Compound, Method, Remark, Ideal work of separation with unrelaxed surfaces [J/m^2]
largely disordered BaW on amorphous HfO2, ML-DFT-r2SCAN, a learned potential made the glass, 2.68
Sn3Pt on amorphous ZrO2, ML-DFT-r2SCAN, a learned potential made the glass, 0.45
TiY on amorphous SiO2, ML-DFT-r2SCAN, a learned potential made the glass, 3.22
"Ga/Al2O3 interface, with 2 O/nm² at the interface", ML-DFT-r2SCAN, a learned potential made the glass, 1.55
Ag3Cr on amorphous HfO2, ML-DFT-r2SCAN, a learned potential made the glass, 0.98
crystalline Ti3Au/ZrO2 interface, ML-DFT-r2SCAN, a learned potential made the glass, 4.29
Sr3Lu on amorphous Al2O3, ML-DFT-r2SCAN, a learned potential made the glass, 2.87
crystalline Cu3Ga on amorphous Al2O3 with 2 O/nm² between them, ML-DFT-r2SCAN, a learned potential made the glass, 1.68